Approximate values: calculated results with some random noise added.

In the case of a LaOBr/WSSe van der Waals heterostructure (remark: this method failed a lab check: barrier for holes), the valence band offset (WSSe relative to LaOBr) from approximate r2SCAN+rVV10 with HSE06 band edges is 2.9 eV.
We report the approximate hybrid DFT (HSE06) ε(1+/0) − E<sub>v</sub> for W substituting for In complexed with a vacancy on the Zn sublattice in ZnGaInO<sub>4</sub> (P2/m, chemically ordered alloy) as about 2.52 eV.
Going by approximate DFT (r2SCAN), the upper bound on the 3D migration barrier for interstitial Ge diffusion in rutile SnO<sub>2</sub> (P4<sub>2</sub>/mnm, 4+ charge state) should be about 2.22 eV.
Note that the approximate r2SCAN+rVV10 with HSE06 band edges valence band offset (GeBi<sub>2</sub>Te<sub>4</sub> relative to BiClTe) for a BiClTe/GeBi<sub>2</sub>Te<sub>4</sub> van der Waals heterostructure (remark: this method failed a lab check: barrier for holes) is about 1.00 eV.
In approximate r2SCAN (VASP, on a learned potential's structure, cutoff ev: 450, mesh ang: 32, semicore: True), the GB segregation energy E<sub>seg</sub> per defect associated with the Rh Σ19(331) GB + O (interstitial, site 1) is about -1.60 eV.
Method: approximate DFT (r2SCAN); property: formation energy ΔE<sub>f</sub> per vacancy; structure: the Ti–vacancy pair moving on the Au sublattice in Au; value: 0.58 eV.
In the approximate r2SCAN+rVV10 with HSE06 band edges description of a BiOCl/TiNBr van der Waals heterostructure, the conduction band offset (BiOCl relative to TiNBr) is about 0.48 eV.
Note on the orthorhombic ZrO<sub>2</sub>(100)/hexagonal AlN(10-10) heterojunction: valence band offset (ZrO<sub>2</sub> relative to AlN) with approximate r2SCAN+rVV10 with HSE06 band edges is about -1.58 eV.
With the approximate DFT (r2SCAN) functional, the segregation energy relative to bulk silicon for interstitial Cl at the Ge/Si(001) interface (0.84 × 10¹⁴ atoms per square centimeter) (remark: another sort of site lies lower) works out to -0.02 eV.
Evaluating the diffusion activation energy Q for the Au–vacancy pair moving on the Mo sublattice in Mo with approximate DFT (r2SCAN) gives about 3.77 eV.
Entry for Fm-3m Rb2Se(110) on Pnma Bi2S3(100): approximate r2SCAN+rVV10 with HSE06 band edges valence band offset (Rb<sub>2</sub>Se relative to Bi<sub>2</sub>S<sub>3</sub>) = about 1.0 eV.
Approximate hybrid DFT (HSE06) | C on O's site next to P on Si's site in α-quartz SiO2 (P3221) | metastable E<sub>c</sub> − ε(2+/1+) | 7.21 eV
If approximate r2SCAN+rVV10 is used for Ta(110) on a Zr-ended SrZrO<sub>3</sub>(101) substrate (remark: this method failed a lab check: a work of adhesion's change between two substrates), the resulting ideal work of separation is about 2.11 J/m^2.
Turning to interstitial Hf diffusion in corundum Al<sub>2</sub>O<sub>3</sub> (R-3c, 2+ charge state), the approximate hybrid DFT (HSE06) ΔE<sub>m</sub> ([0 0 1] direction) amounts to about 2.37 eV.
Checked the approximate hybrid DFT (HSE06) ε(1+/0) − E<sub>v</sub> for Al substituting for Hf complexed with In substituting for Hf in baddeleyite-type HfO<sub>2</sub> (remark: the host may rearrange around Al_Hf–In_Hf(+1); a lower state of Al_Hf–In_Hf(+1) may be missing; the host may rearrange around Al_Hf–In_Hf(0)) and got about 0.62 eV.
